Estimates, from a fitted model

# ML-estimated highest phonon frequency [meV]; ML-estimated Debye temperature [K]; ML-estimated volume per atom [Å³]
ZnCr₆B₅: 95.9 790 9.30
Cd₀.₀₇₅Zn₀.₉₂₅S: 41.5 330 20.2
Br₀.₄I₀.₆: 27.6 100 40.1
Ca₄NbGaS₈ (P2₁/c): 54.7 320 22.6
PrTaO₄: 101 400 13.37
Sc2(Cd2Si)3: 37.5 300 19.84
C₆Br₃N₅: 295 170 18.65
Cs₂NiSn₂: 33.1 130 38.3
VNi2HO5: 219 500 10.30
YHf₂Cu₂AsO₁₀: 110 410 12.49
O₁₀ScTa₃: 116 470 11.98
HgZn14Pb (Pnma): 26.6 260 16.52
Zr₀.₇Ti₀.₃S₃: 68.7 310 19.92
MgCr₂Se₄: 38.8 270 21.6
Cs₂Fe₂Cl₅.₈₈F₀.₁₂: 39.1 190 27.3
PtNF (R3̄m): 114 240 13.05